The (101) surface plane of ordered AlSb0.5As0.5 [I-42d, tetragonal] was studied in ML-r2SCAN+rVV10, where its energy of filled surface states above the top of the valence band equals 0.501 eV.
Within ML-r²SCAN, the (110) surface plane of InBiF6 [Fm-3m, cubic] is found to have an energy of filled surface states above the top of the valence band of 0.303 eV.
The (010) surface plane of YTlO3 [Cm, monoclinic] was studied in ML-r²SCAN, where its energy of filled surface states above the top of the valence band equals 0.275 eV.
The (100) surface plane of CuAl4O7 [Cmcm, orthorhombic] was studied in ML-r²SCAN, where its energy of filled surface states above the top of the valence band equals 0.375 eV.
Within ML-r2SCAN+U, the (111) surface plane of SrGe2O5 [Ibca, orthorhombic] is found to have an energy of filled surface states above the top of the valence band of 0.285 eV.
The (201) surface plane of La2O3 [Ia-3, cubic] was studied in ML-r²SCAN, where its energy of filled surface states above the top of the valence band equals 0.389 eV.
Within ML-r2SCAN+U, the (10-11) surface plane of Cs3AgO [P6_3/mmc, hexagonal] is found to have an energy of filled surface states above the top of the valence band of 0.169 eV.
Within ML-r²SCAN, the (41-50) surface plane of TlAgTiF6 [P3, trigonal] is found to have an energy of filled surface states above the top of the valence band of 0.224 eV.
Within ML-r2SCAN+rVV10, the (001) surface of CsAgO [I4/mmm] is found to have an energy of filled surface states above the top of the valence band of 0.233 eV.
Within ML-r2SCAN+rVV10, the (001) surface plane of C3H5MgO4 [P2_1/c, monoclinic] is found to have an energy of filled surface states above the top of the valence band of 0.323 eV.
The (102) surface plane of NaMnSi4O10 [P4/ncc, tetragonal] was studied in ML-r²SCAN, where its energy of filled surface states above the top of the valence band equals 0.76 eV.
Within ML-r²SCAN, the (11-20) surface plane of CdIrF6 [R-3m, rhombohedral] is found to have an energy of filled surface states above the top of the valence band of 0.182 eV.
The (01-12) surface plane of Na2CaCr2O8 [R-3m, rhombohedral] was studied in ML-r²SCAN, where its energy of filled surface states above the top of the valence band equals 0.399 eV.
Within ML-r2SCAN+rVV10, the (102) surface of InSbS3 [Pnma] is found to have an energy of filled surface states above the top of the valence band of 0.185 eV.
The (101) surface plane of PdF4 [I4_1/amd, tetragonal] was studied in ML-r²SCAN, where its energy of filled surface states above the top of the valence band equals 0.423 eV.
The (010) surface of Ca2Mn3S8 [P-1] was studied in ML-r2SCAN+U, where its energy of filled surface states above the top of the valence band equals 0.216 eV.